Rough figures, taken from calculations and perturbed at random

At the approximate HSE06 level, a F atom occupying an O site in polar orthorhombic HfO2 shows a thermodynamic charge transition level (+1/-1) from the valence band of 5.19 eV.

According to approximate HSE06, boron replacing a carbon atom next to boron in place of one carbon atom in 3C-SiC has a location of ε(0/-1) above the valence band edge of 0.86 eV.

At the approximate HSE06 level, carbon in place of one nitrogen atom paired with titanium in place of one aluminum atom in wurtzite AlN shows a 0/-1 level relative to the VBM of 4.9 eV.

At the approximate HSE06 level, Ag on the Cd site next to substitutional As on the Te sublattice in cubic CdTe shows a -1/-2 level, VBM-referenced of 0.75 eV.